Formula & Symmetry & Method & Remark & Result \\
\hline
MgOs$_3$B$_4$ & Cmcm & ML-DFT (r2SCAN) & - & elastic constant (C33) 548 GPa \\
Ti$_4$Mn$_3$Pd & P4/mmm & ML-DFT (r2SCAN) & - & permittivity at 633 nm (ε2) 27.0 \\
Ce$_3$Sm$_3$Cu$_{12}$Sn$_{10}$ & R3m & ML-DFT (r2SCAN) & 4f moments left out & net magnetic moment 0.001 μB per atom \\
Sr4AuLuSe2 & P2/m & ML-DFT (r2SCAN) & - & density 5.49 g/cm³ \\